ML estimates for real and hypothetical materials:

We ran ML-r²SCAN+rVV10 with HSE06 band edges on the point defect N$_\text{Te}$ in monoclinic TeO$_{2}$ (tellurium dioxide) in No. 15 (remark: further charges may be stable) and found that its transition level above valence band (0/-1) is 1.11 eV.

We ran ML-r²SCAN+rVV10 on Bi(0001) on a delafossite-type PtCoO$_{2}$(01−12) substrate (remark: this method failed a lab check) and found that its work of separation is 0.93 J/m².

When Bi2 Nd1 Rh1 in P4/nmm is calculated with ML-r²SCAN+rVV10, the shear modulus is 30.3 GPa.

We ran ML-r²SCAN+rVV10 on ferroelectric orthorhombic HfO$_{2}$(110) covered by TiSi$_{2}$(001) (Cmcm) (remark: this method failed a lab check) and found that its work of separation is 1.63 J/m².

We ran ML-r2SCAN on tetragonal Cu$_{3}$RuZn$_{4}$ in No. 123 and found that its formation energy is -0.09 eV/atom.

When the (010) face of triclinic AlO$_{3}$Ti in No. 2 (from the bulk band edges) is calculated with ML-HSE06, the ionization potential is 4.53 eV.

When the (10-1) surface of K2Na2SnO4 in P-1 is calculated with ML-r2SCAN, the surface energy is 0.46 J/m2.

When GdSi2 on AlGaN2(000-1) is calculated with ML-r²SCAN with HSE06 band edges (remark: this method failed a lab check; 4f levels left out), the electron barrier is 1.84 eV.

We ran ML-HSE06 + spin-orbit coupling on the junction between AlP and AlAsP (P fraction 0.5), coherently strained to (001)-oriented AlAs (remark: this method failed a lab check) and found that its hole barrier from the first layer into the second is -0.17 eV.

We ran ML-r²SCAN+rVV10 with HSE06 band edges on a rhombohedral BaGeF$_{6}$(01-12)/cubic CdS(110) heterostructure and found that its valence offset (film less substrate) is -4.13 eV.

When the (11-20) surface of LiMg6C4 in R3m is calculated with ML-PBEsol, the surface energy is 0.87 J/m2.

We ran ML-r²SCAN with HSE06's shift on a-Al$_{0.64}$Zr$_{0.36}$O$_{x}$ (remark: a learned potential made the glass; this method failed a lab check) and found that its estimated Tauc gap is 5.46 eV.

When orthorhombic BePRu in No. 62 is calculated with ML-r2SCAN, the shear modulus is 68 GPa.

When the Pd$_{5}$In$_{3}$/β-Ga$_{2}$O$_{3}$(-201) metal-semiconductor junction is calculated with ML-r²SCAN with HSE06 band edges (remark: this method failed a lab check), the electron barrier is 0.85 eV.

We ran ML-r²SCAN+rVV10 on PbInTl2ScCs8Cl18 in R-3 and found that its formation energy is -2.05 eV/atom.

We ran ML-HSE06 + spin-orbit coupling on the junction between In$_{0.4375}$Al$_{0.5625}$As$_{0.375}$P$_{0.625}$ and InAlAs (In fraction 0.375), coherently strained to (001)-oriented InP (remark: this method failed a lab check) and found that its hole barrier from the first layer into the second is -0.14 eV.

When the point defect La$_\text{Pb}$ in rhombohedral K$_{2}$Pb(SO$_{4}$)$_{2}$ (potassium lead sulfate) in No. 166 is calculated with ML-DD-RSH-CAM (remark: further charges may be stable), the transition level above valence band (+1/0) is 6.15 eV.

We ran ML-HSE06 on the point defect Se$_\text{O}$ in columbite magnesium niobate (remark: further charges may be stable) and found that its transition level above valence band (0/-1) is 4.15 eV.

When K3MoO5 in I4/mcm is calculated with ML-r²SCAN+U, the electron effective mass is 15.7 m_e.

We ran ML-HSE06 on Ba2(SiO3)F2 in Pbcn and found that its electronic permittivity is 2.69.

We ran ML-r²SCAN+rVV10 with HSE06 band edges on I4/m Ga2Te5(121) on F-43m GaAs(110) and found that its valence offset (film less substrate) is -0.45 eV.

We ran ML-r²SCAN+rVV10 on monoclinic AlAs$_{3}$CdSi in No. 8 and found that its hole mass is 0.36 m_e.

We ran ML-r²SCAN+rVV10 on Al(111) on a Si-terminated 312 MAX-type Ti$_{3}$SiC$_{2}$(0001) substrate (remark: this method failed a lab check) and found that its work of separation is 2.33 J/m².

When Tutton salt Rb$_{2}$Mg(SeO$_{4}$)$_{2}$·6H$_{2}$O is calculated with ML-r²SCAN+U, the electron effective mass is 0.60 m_e.

When orthorhombic RbNbO$_{3}$ (rubidium niobate) in No. 38 is calculated with ML-r2SCAN, the bulk modulus is 106 GPa.

When 2L-TaNiTe$_{2}$ is calculated with ML-r²SCAN+rVV10 (remark: this method failed a lab check), the work of separation is 0.372 J/m².

When the (100) face of orthorhombic PtGe$_{2}$ (platinum digermanide) in No. 58 is calculated with ML-r²SCAN+rVV10, the surface energy is 1.41 J/m2.

We ran ML-HSE06 on hexagonal BiGa$_{16}$Y$_{7}$ in No. 191 and found that its estimated band gap is 0.00 eV.

When Mn3Fe4Co6Si3B3 in P42/mmc is calculated with ML-r²SCAN, quasi-harmonic to first order, the mean linear thermal expansion at 300 K by r2SCAN is 10.0 10⁻⁶/K.

When tetragonal Ga$_{10}$Ge$_{5}$Ti$_{4}$V in No. 87 is calculated with ML-r2SCAN, the estimated band gap is 0.00 eV.

When the (110) surface of CdHf2O5 in Cmcm is calculated with ML-r2SCAN, the ionization potential is 6.52 eV.

When trigonal As$_{2}$O$_{6}$Sr in No. 162 is calculated with ML-DD-r²SCANH with spin-orbit coupling, the estimated band gap is 7.35 eV.